All results below come from a machine-learned surrogate that estimates what the named method would give; none is a calculation or measurement. Some random noise has been added.

Within ML-HSE06, the pair stabilization energy (energy saved by combining two neutral defects into a neutral complex) for a complex of P occupying one S site and the As-on-S substitution at nearest-neighbour separation in monolayer WS2 comes to 1.12 eV.
For a single Sb atom replacing Si placed at the Rh2Ge (Co2Si type)-on-SiGe(001) interface (remark: an idealized interface), we find the ML-r2SCAN interface segregation energy (referenced to the dopant inside the semiconductor, negative if the best interface site attracts it) to be -1.1 eV.
As for the Zn_i defect attached to the vacancy-dopant cluster InV in germanium (remark: all defects neutral), the stepwise interstitial binding energy with ML-HSE06 comes out at 3.7 eV.
The ML-r2SCAN+rVV10 data give the separation energy per unit area (after relaxation, impurity kept on the side that minimizes the energy) for the W(110)/TiSi-ended Mn5Si3-type Ti5Si3(10-11) junction incorporating O at 13.1 atoms per nm² (remark: this method has passed no lab check, and failed one on pairs that react) as 1.28 J/m2.
Note on Ba(110)/B-ended aluminium diboride-type VB2(0001) with H impurities at 1.3e15 cm⁻² between film and substrate (remark: this method has passed no lab check, and failed one on pairs that react): work of separation (relaxed, with the impurity staying on whichever surface gives the lower energy) with ML-r2SCAN+rVV10 is 1.48 J/m2.
For NiAl(110) on VC(001) (rock salt structure) with Cl at 5.2 atoms per nm² where the two meet (remark: this method has passed no lab check, and failed one on pairs that react), the ML-r2SCAN+rVV10 work of adhesion (energy per area to part the interface into relaxed surfaces, leaving the impurity where the energy is lower) is 0.3 J/m².
In the case of the Ir(111)/K2NiF4-type Sr2TiO4(001) junction incorporating Al at an areal density of 10.0 nm^-2 (remark: this method failed a lab check: a work of adhesion's change between two substrates), the relaxed separation work (lower of the values for leaving the impurity on the film or on the substrate) from ML-r2SCAN+rVV10 is 1.7 J/m².
